Predictions of a model fitted to DFT for known or invented materials:

[ML-r²SCAN] a-SiO2/aluminum oxide/a-HfO2 heterostructure with an interlayer cation sheet density of 10.9×10¹⁴ cm⁻² (remark: a learned potential made the glass; this method failed a lab check; the HfO2 is largely crystalline): threshold shift = 0.20 V
[ML-r²SCAN] amorphous SiO2/HfO2 with an oxide layer of 75% Sm and 25% Pm (remark: a learned potential made the glass; this method failed a lab check; the HfO2 is largely crystalline): threshold shift = -0.51 V